Estimated by a model fitted to DFT

Lu on Hf's site next to Ta on Hf's site in HfO2 (space group Pca21) was studied in estimated HSE06 (remark: shallow levels aren't counted), where its ε(0/-) − E_v equals 4.82 eV.